A fitted model's guesses for real and hypothetical materials:

Calculations on glassy GaGeSiAsSe (atomic ratio Ga:Ge:Si:As:Se = 11:23:22:8:36) with an ML model of a learned potential yield a density of 4.24 g/cm³.

Calculations on glassy GaSbTe (atomic ratio Ga:Sb:Te = 7:17:76) with an ML model of a learned potential yield a density of 5.89 g/cm³.

Calculations on glassy GeSbS (atomic ratio Ge:Sb:S = 16:5:79) with an ML model of a learned potential yield a density of 2.46 g/cm³.

Calculations on glassy La16.3Al11.8Si9.9O62 with an ML model of a learned potential yield a density of 4.44 g/cm³.

Calculations on glassy SiSe (atomic ratio Si:Se = 38:62) with an ML model of a learned potential yield a density of 3.01 g/cm³.

With an ML model of a learned potential, we obtain for amorphous La56As35Al9 oxide a density of 5.23 g/cm³.

With an ML model of a learned potential, we obtain for glassy Y16Ta8.6Al6.4Si4.6O64.3 a density of 5.34 g/cm³.

Calculations on glassy GeSiSeS (atomic ratio Ge:Si:Se:S = 22:4:69:5) with an ML model of a learned potential yield a density of 3.69 g/cm³.

Calculations on glassy SiSeS (atomic ratio Si:Se:S = 48:27:25) with an ML model of a learned potential yield a density of 2.60 g/cm³.

Calculations on glassy GaGeSe (atomic ratio Ga:Ge:Se = 10:13:77) with an ML model of a learned potential yield a density of 4.17 g/cm³.

With an ML model of a learned potential, we obtain for glassy GeTeS (atomic ratio Ge:Te:S = 13:11:76) a density of 2.70 g/cm³.

With an ML model of a learned potential, we obtain for glassy GaSiTe (atomic ratio Ga:Si:Te = 7:11:82) a density of 5.19 g/cm³.

Calculations on glassy Si–Sc–O–N (30 at.% Si, 6.1 at.% Sc, 53 at.% O and 10.9 at.% N) with an ML model of a learned potential yield a density of 2.57 g/cm³.

Calculations on glassy Si–Sr–Sc–Ti–O–N (21.9 at.% Si, 8.1 at.% Sr, 5.8 at.% Sc, 2.7 at.% Ti, 53 at.% O and 8.6 at.% N) with an ML model of a learned potential yield a density of 3.17 g/cm³.

With an ML model of a learned potential, we obtain for glassy Te26.7Al8O65.3 a density of 4.35 g/cm³.

With an ML model of a learned potential, we obtain for amorphous Mg81Si19 oxide a density of 2.87 g/cm³.

With an ML model of a learned potential, we obtain for amorphous La47Al35Ti9Y9 oxide a density of 4.95 g/cm³.

With an ML model of a learned potential, we obtain for amorphous Ta54Si23Sr15Sc8 oxide a density of 5.58 g/cm³.

With an ML model of a learned potential, we obtain for glassy GaGeTeSe (atomic ratio Ga:Ge:Te:Se = 19:33:16:32) a density of 4.90 g/cm³.

Calculations on amorphous Ga40Te52Se8 with an ML model of a learned potential yield a density of 5.02 g/cm³.

With an ML model of a learned potential, we obtain for glassy Te23.3La12O64.7 a density of 5.06 g/cm³.

With an ML model of a learned potential, we obtain for amorphous Ge42Ga6Se52 a density of 4.67 g/cm³.

With an ML model of a learned potential, we obtain for glassy Si–Ta–O–N (34.1 at.% Si, 3 at.% Ta, 37.8 at.% O and 25.2 at.% N) a density of 3.16 g/cm³.

With an ML model of a learned potential, we obtain for glassy GeSbSe (atomic ratio Ge:Sb:Se = 18:10:72) a density of 4.29 g/cm³.

Calculations on glassy Si17.5Y14.6Al4.4O63.5 with an ML model of a learned potential yield a density of 3.59 g/cm³.

With an ML model of a learned potential, we obtain for glassy Si–Sr–Ti–O–N (23.7 at.% Si, 13.9 at.% Sr, 3.3 at.% Ti, 41.4 at.% O and 17.7 at.% N) a density of 3.41 g/cm³.

Calculations on glassy Si23.7Ti9.7O66.7 with an ML model of a learned potential yield a density of 2.52 g/cm³.

Calculations on amorphous As26Ge16Ga13S45 with an ML model of a learned potential yield a density of 3.61 g/cm³.

Calculations on glassy GaGeTeS (atomic ratio Ga:Ge:Te:S = 26:17:9:48) with an ML model of a learned potential yield a density of 3.69 g/cm³.

Calculations on amorphous La52Si43Ti5 oxide with an ML model of a learned potential yield a density of 4.70 g/cm³.

Calculations on glassy Si–Ti–Sr–O–N (31.6 at.% Si, 1.7 at.% Ti, 1 at.% Sr, 61.7 at.% O and 3.9 at.% N) with an ML model of a learned potential yield a density of 2.32 g/cm³.

With an ML model of a learned potential, we obtain for amorphous Si93Al7 oxynitride with 29% N a density of 2.54 g/cm³.